Compound, Space group, Theory, Result
Fe4La5Pd16Ta2Y3, "Pmn21, no. 31", ML-r²SCAN, rms Fermi velocity 2.36 ×10⁵ m/s
Mg3Zn9Ni2Pt6, Cm, ML-r2SCAN+rVV10, daylight through a 10 nm film 28.1 %
C14H10CoAs8O2, "C2/m, no. 12", ML-r2SCAN+rVV10, electron density of states mass 4.0 m_e
GeSi2Sn, "I-42d, no. 122", ML-r²SCAN, electron density of states mass 0.78 m_e